Machine-learning estimates, not calculations

When a complex of potassium in place of one hafnium atom and a Lu_Hf substitution in m-HfO2 is calculated with ML-predicted HSE06 (remark: shallow levels aren't counted), the ε(-2/-4) referenced to the valence band edge is 2.17 eV.
We ran estimated HSE06 on Li occupying one Si site directly beside the H_i defect in α-quartz SiO2 (remark: shallow levels aren't counted) and found that its transition level above valence band (-1/-2) is 3.72 eV.
We ran ML-predicted HSE06 on the Ag_Hf-N_O complex in Hf0.5Zr0.5O2 in hafnia's polar orthorhombic form, with Hf and Zr in alternate (001) planes (remark: shallow levels aren't counted) and found that its +4/+2 level, VBM-referenced is 1.06 eV.
We ran ML-HSE06 on the Au_C substitutional defect next to the Si vacancy in 4H-SiC [P63mc] (remark: shallow levels aren't counted) and found that its ε(0/-1) − E_V is 1.42 eV.
When substitutional Fe on the Al sublattice next to an extra, interstitial O atom in wurtzite AlN is calculated with ML-predicted HSE06 (remark: shallow levels aren't counted), the thermodynamic charge transition level (0/-2) from the valence band is 2.95 eV.